Rough figures, taken from calculations and perturbed at random

Within approximate HSE06, Al on Hf's site next to Y on Hf's site in HfO2 (Pca21) (remark: the host may rearrange around Al_Hf–Y_Hf(+2); the host may rearrange around Al_Hf–Y_Hf(+1)) is found to have a +2/+1 level, VBM-referenced of 0.57 eV.